Estimates for ideal, clean interfaces

compound & method & work of separation [J/m²] \\
\hline
Tl2PtCl6 (111)/SrGa2Te4 (110) interface & surrogate r²SCAN+rVV10 & 0.4 \\
CsCl-type TiRe(110)/orthorhombic Ti$_{9}$Se$_{2}$(010) stack & surrogate r²SCAN+rVV10 & 3.6 \\